Values estimated by a neural network for real and hypothetical materials:

Q: What does ML-r2SCAN+U+rVV10 give for Cd2TiF6 (R-3) (remark: without LO-TO splitting)?
A: The highest Γ-point phonon frequency is 591 1/cm.

Task: estimate the ML-r2SCAN result for Sr2InGa3(001) surface (Fmmm).
Answer: adsorption energy E_ads of O at the r2SCAN level -1.62 eV

Task: estimate the ML-revTPSS result for CaGaRh (R3).
Answer: ΔEf -0.62 eV/atom

Q: What does ML-r2SCAN give for Y3BiB (Pm-3m)?
A: The average linear thermal expansivity at room temperature is 10.3 ppm/°C.

Q: What does ML-r2SCAN give for La2ZnSiO6 (P1) (temperature: 300)?
A: The r2SCAN-BTE orientationally averaged lattice thermal conductivity at room temperature in the isotopically pure limit is 2.26 W m-1 K-1.

Task: estimate the ML-r2SCAN result for the (0001) surface of CsNaIn2O4 (R-3m).
Answer: surface formation energy 0.54 J m⁻²

Task: estimate the ML-r2SCAN+rVV10 with HSE06 band edges result for AlB2(10-12) (P6/mmm)/InAs(111)A (F-43m) (remark: this method failed a lab check).
Answer: electron Schottky barrier -0.20 eV

Q: What does ML-r2SCAN+rVV10 with HSE06 band edges give for CaMg2Bi2(10-11) (P-3m1) deposited on Cu2ZnGeSe4(001) (I-42m)?
A: The hole barrier from CaMg2Bi2 into Cu2ZnGeSe4 is 1.10 eV.

Q: What does ML-r2SCAN+rVV10 with HSE06 band edges give for Ag(100) (Fm-3m)/IrSb3(110) (Im-3) (remark: this method failed a lab check)?
A: The electron Schottky barrier is 0.82 eV.

Task: estimate the ML-r2SCAN+U result for Sr2UO4 (Pbam).
Answer: effective mass (holes) 12.5 m_0

Task: estimate the ML-r2SCAN+rVV10 result for P6/mmm LaGa2(10-12) on C2/m Ga4GeO8(20-1) (remark: this method failed a lab check).
Answer: interfacial work of separation 1.50 J m⁻²

Q: What does ML-r2SCAN+rVV10 give for C5H9NO5Rh (P-1)?
A: The effective mass (holes) is 13.8 m_0.

Q: What does ML-r2SCAN+rVV10 give for the Al(111)/ML PtSe2 junction?
A: The work of separation without relaxation is 0.68 J m⁻².

Task: estimate the ML-r2SCAN result for ThAuCu2 (Cmcm).
Answer: modulus of rigidity 34.1 GPa

Q: What does ML-DD-RSH-CAM give for V_{P} in Mg3In2P4 (C2/c) (remark: further charges may be stable)?
A: The ε(0/−1) − Ev is 1.14 eV.

Q: What does ML-r2SCAN give for the (22-1) surface of PbZn15Te8S8 (C2)?
A: The surface formation energy is 0.34 J m⁻².